Estimates from a network trained on simulations for possibly hypothetical materials (not first-principles results):

Y4Sc3S8 (C2/m, No. 12)
functional: ML-r2SCAN meta-GGA
mean linear CTE at room temperature: 11.0 ppm/K

FePO4 (Cmcm, No. 63)
functional: ML-r2SCAN, quasi-harmonic to first order
average linear CTE at room temperature (r2SCAN): 9.3 ppm/K

FeCoBe2 (I4/mmm, No. 139)
functional: ML-r2SCAN meta-GGA
mean linear CTE at room temperature: 9.9 ppm/K

HgSrF4 (P4/mmm, No. 123)
functional: ML-r2SCAN, quasi-harmonic to first order
average linear CTE at room temperature (r2SCAN): 18.2 ppm/K

Y5Tl4O6 (P4/n, No. 85)
functional: ML-r2SCAN meta-GGA
mean linear CTE at room temperature: 13.1 ppm/K

RhAg2Zn3 (Cmmm, No. 65)
functional: ML-r2SCAN, quasi-harmonic to first order
average linear CTE at room temperature (r2SCAN): 16.9 ppm/K

HfNb2AlC2 (P2/c, No. 13)
functional: ML-r2SCAN, quasi-harmonic to first order
average linear CTE at room temperature (r2SCAN): 5.9 ppm/K

Mg2TeSeO8 (Cmcm)
functional: ML-r2SCAN, quasi-harmonic to first order
average linear CTE at room temperature (r2SCAN): 10.1 ppm/K

Li5SnP3 (C2/c, No. 15)
functional: ML-r2SCAN+rVV10, quasi-harmonic to first order
average linear CTE at room temperature (r2SCAN): 22.6 ppm/K

CaPt2 (Fd-3m, No. 227)
functional: ML-r2SCAN, quasi-harmonic to first order
average linear CTE at room temperature (r2SCAN): 11.3 ppm/K

Mg2InPt2 (Cmmm, No. 65)
functional: ML-r2SCAN, quasi-harmonic to first order
average linear CTE at room temperature (r2SCAN): 14.4 ppm/K

MgRh2P (Pnma, No. 62)
functional: ML-r2SCAN, quasi-harmonic to first order
average linear CTE at room temperature (r2SCAN): 11.5 ppm/K

Cu2Ag6Co3In2 (Pm, No. 6)
functional: ML-r2SCAN, quasi-harmonic to first order
average linear CTE at room temperature (r2SCAN): 18.9 ppm/K

Nb2FeAu (Imma)
functional: ML-r2SCAN meta-GGA
mean linear CTE at room temperature: 8.7 ppm/K

ScVFeB6 (Pmma)
functional: ML-r2SCAN, quasi-harmonic to first order
average linear CTE at room temperature (r2SCAN): 6.0 ppm/K

Sr3Sn3Ge9Se25O6 (P-1, No. 2)
functional: ML-r2SCAN meta-GGA
mean linear CTE at room temperature: 12.6 ppm/K